Estimates, from a fitted model

# ML-estimated lattice part of the thermal conductivity [W/(m K)]; ML-estimated Debye temperature [kelvins]; ML-estimated formation enthalpy [eV/atom]
Ag3GeGa7 is 0.92 232 -0.05
LaSbPd is 2.33 225 -1.19
FeSe0.5S1.5 is 18.7 556 -0.51
Pb0.28Bi0.12Sn0.4In0.2Te (Fm-3m) is 0.87 172 -0.34
Mo0.1W0.9O2 is 20.8 463 -2.06
Mg2TiOs is 7.2 326 -0.20
GeZn2Sb2 is 2.27 248 -0.07
MnCuS2 is 4.34 267 -0.63
Ta1.52Fe0.48As (Pnma) is 6.3 327 -0.44
RuGe0.11Sb2Te0.89 is 1.31 239 -0.28
Ca3InSb3 is 1.11 232 -0.91
Cs0.1Na0.9Cl is 2.42 280 -2.15
Na5ZrAs3 is 1.18 270 -0.70
Ca5Bi2Sb6 is 1.22 210 -0.78
SmCoSb is 3.44 272 -0.77
Mn2Ag3Bi7Te6Se8 is 0.51 158 -0.33
Fe0.45Cr0.55As2 is 6.2 419 -0.24
OsAl3 is 5.5 436 -0.48
LaCoBi is 2.29 199 -0.58
CaCr2Ge2B6 is 11.0 708 -0.39
Al3Ir is 3.35 389 -0.70
GaN0.8Br0.2 is 19.5 429 -0.72
Ta0.2Nb0.8Ni1.392Te3 is 2.19 188 -0.41
FeAs2Se is 6.8 323 -0.30
PrIn4As12 is 1.33 229 -0.30
SrRu3Bi6 (#63) is 1.32 173 -0.14
Na0.5Ag1.5Ti3O7 is 2.07 446 -2.62
SrS2Se is 1.34 253 -1.25
InZn0.1Cu0.9Se2 (I-42d) is 3.39 224 -0.53
Zr2PdSb3 is 3.25 266 -0.76
RuPtSb6 is 2.15 237 -0.32
Y3Ti4Ga6 (#62) is 6.6 371 -0.60